Rough figures, taken from calculations and perturbed at random

At the approximate HSE06 level, a complex of F substituting for O and a missing O atom in monoclinic HfO2 (P21/c) shows a +3/+2 transition level relative to the CBM (downward) of 2.04 eV.
According to approximate HSE06, the Al_B-V_B complex in bulk hexagonal BN (remark: Al_B–v_B(-2) has rearranged away from the named sites; Al_B–v_B(-3) has rearranged away from the named sites; Al_B–v_B(-3) may not be converged) has a transition level below conduction band (-2/-3) of 0.8 eV.